formula	symmetry	case	functional	remark	result
RuSn4	#7	-	ML-GGA-PBEsol	-	phonon-limited resistivity at 300 K 59 μΩ cm
STO (SrTiO3)	#221	H(i)	an ML model of the study of a defect (r2SCAN, against HSE06's band edges)	further charges may be stable	defect's formation energy in mid-gap, under the growth that favours it 0.45 eV
Li2Sr2Ca2Ge2O4Se3	R-3m	-	ML-r2SCAN+rVV10	-	static permittivity 20.3
amorphous Si1O1.45N0.36 on monolayer MoS2	-	-	ML-r2SCAN with hybrid band edges	a learned potential made the glass; this method failed a lab check	electron barrier 2.85 eV
Co5Ga6Mn(100)	#71	-	ML-r²SCAN	-	work function 4.71 eV
Fm-3m InTe(111) on P21/c TaON(100)	-	-	ML-r2SCAN+rVV10	this method failed a lab check	work of separation 0.63 J/m²
a-Ti39N17H32C12 (mass density 2.526 g cm⁻³)	-	-	ML-r2SCAN+rVV10	a learned potential made the glass	Young's modulus 230 GPa
Co3In5La3Si8	#63	-	ML-r²SCAN	-	shear modulus 57 GPa